Estimates, from a fitted model

ML-estimated electron work function [eV]
Cs2I6S (Fm-3m, cubic): 4.86
MgEr2Si2: 3.65
ZrS0.2Se1.8: 5.31
ScLuO3: 4.11
Co3Te: 4.46
La0.06Sr0.94B6: 3.02
Si0.05Fe0.95: 4.58
V5Mg5Ca2F: 3.60
Bi2SnS4: 5.31
Ti0.95Zr0.05C0.96: 4.34
Pd9YLu3: 3.89
In2Yb: 3.75
Mn2S7 (P21/c): 4.88
Rh6MnRb2S11: 4.13
LaB5.66Ni0.2 (Pm-3m): 2.98
Nd0.06La0.94B6.09: 2.80
MnGa6: 4.26
BaCeN2: 2.38
CrAgP: 4.26
CH6SSbCl3 (Pm-3m, cubic): 5.04
K2NaTi0.5Mn0.5F6: 3.97
GeH5CI3N2: 4.93
SbTe2: 5.08
Os2RbP2: 1.16